Approximate values: calculated results with some random noise added.

We consider vacancy-assisted diffusion of substitutional Al on Ca sites in CaF2 (calcium difluoride) (Fm-3m, cubic, fluorite-type, q = -1), for which the approximate HSE06 migration barrier (in all three dimensions) is about 1.2 eV.
Based on approximate HSE06, the migration barrier (along [0 0 1]) for interstitial Sn (Sn_i) diffusion in HfO2 (hafnium dioxide) (Pca2_1, orthorhombic, polar orthorhombic, q = +4) (remark: r2SCAN's barrier changed by +0.41 eV from the smaller supercell to the larger, so it may not be converged in the cell's size) is estimated at 2.6 eV.
For a system consisting of interstitial Zn (Zn_i) diffusion in Cu2O (dicopper oxide) (Pn-3m, cubic, cuprite, q = 0), the approximate HSE06 migration barrier (in all three dimensions) is about 0.72 eV.
Applied to interstitial Si (Si_i) diffusion in YOF (yttrium oxide fluoride) (R-3m, rhombohedral, rhombohedral, q = 0) (remark: In r2SCAN a form with the displaced host atom further from the guest, or the host further rearranged, lies up to 0.4 eV below the lowest compact form; In r2SCAN the search met a form with two or more host atoms on other elements' sites, 1.7 eV under the path's top), approximate HSE06 gives the migration barrier (within the (0 0 1) plane) as about 1.25 eV.
Checked the approximate HSE06 migration barrier (in all three dimensions) for interstitial Mn (Mn_i) diffusion in SiC (carborundum) (F-43m, cubic, 3C, q = +2, unpaired electrons: 5) and got about 2.4 eV.
Result for vacancy-assisted diffusion of substitutional Ti on Ga sites in GaP (gallium(III) phosphide) (F-43m, cubic, zinc-blende, q = -2), approximate HSE06 level, migration barrier (in all three dimensions): 1.4 eV.
The approximate HSE06 number for the migration barrier (in all three dimensions) of La migration by the vacancy mechanism in BN (F-43m, zinc-blende, on B's site, paired with a vacancy of B, charge -3) is 5.1 eV.
The approximate HSE06 number for the migration barrier (within the (0 0 1) plane) of interstitial Au (Au_i) diffusion in SnO (stannous oxide) (P4/nmm, tetragonal, tetragonal, q = +1) is about 0.13 eV.
With exchange and correlation described by approximate HSE06, the migration barrier (in all three dimensions) for La migration by the interstitial mechanism in ZnSe (F-43m, zinc-blende, charge +3) is 0.8 eV.
